Machine-learning estimates, not calculations

Calculations on the Sr_Hf–Si_O center in monoclinic hafnia (P21/c) with ML-predicted HSE yield an E_b (positive means attraction) for Si_O′ + Sr_Hf′′ → (Si_O-Sr_Hf)′′′ of 0 eV.
Calculations on Ag_i migration in tetragonal zirconium dioxide (P42/nmc) (singly positive) with surrogate r²SCAN yield a migration barrier of 1.66 eV.
With surrogate HSE, we obtain for the Zn_i–F_O center in zinc(II) oxide an E_b (positive means attraction) for neutral defects of -0.36 eV.
With surrogate HSE, we obtain for interstitial vanadium adjacent to a B dopant on a Zn site in IGZO (P2/m) (chemically ordered alloy) an E_b (positive means attraction) for B_Zn^• + vanadium_i^× → (B_Zn-vanadium_i)^• of 0.92 eV.
Calculations on the Sn_Ga–N_O center in beta-gallium(III) oxide (C2/m) with estimated HSE (remark: shallow levels aren't counted) yield a (+2/+5) defect level above the top of the valence band of 0.55 eV.
With estimated HSE, we obtain for interstitial vanadium adjacent to a Ga dopant on an O site in alpha-aluminum oxide (R-3c) an E_b (positive means attraction) for Ga_O′ + vanadium_i^× → (Ga_O-vanadium_i)′ of 2.32 eV.
With ML-predicted HSE, we obtain for the Cu_i–B_Ga center in gallium(III) nitride an E_b (positive means attraction) for E_F at midgap of 0.83 eV.
With ML-predicted HSE, we obtain for S on C's site next to Se on Si's site in 4H-SiC (P63mc) an E_b (positive means attraction) for S_C^× + Se_Si^× → (S_C-Se_Si)^× of 1.56 eV.
Calculations on C_i migration in α-quartz silicon dioxide (P3221) (doubly negative) with estimated r²SCAN yield a migration barrier of 1.73 eV.
Calculations on the H_i–Zn_Y center in cubic yttria with ML-estimated HSE yield an E_b (positive means attraction) for Zn_Y′ + H_i^• → (Zn_Y-H_i)^× of 0.91 eV.
With ML-HSE, we obtain for the Si_O–Hf_Si center in sinoite (disilicon dinitride oxide) (remark: shallow levels aren't counted) a (0/+1) defect level above the top of the valence band of 2.32 eV.
With estimated HSE, we obtain for the Sn_Al–Ca_Al center in aluminum nitride (remark: shallow levels aren't counted) a (+1/+2) defect level above the top of the valence band of 0.11 eV.